ML estimates for materials that may not exist (not simulated directly)

## amorphous SiO2/HfO2 with a mixed-oxide dipole layer (75% La, 25% Sr)
ML-r2SCAN results
remark: a learned potential made the glass; this method failed a lab check; the HfO2 is largely crystalline
threshold shift: -0.815 V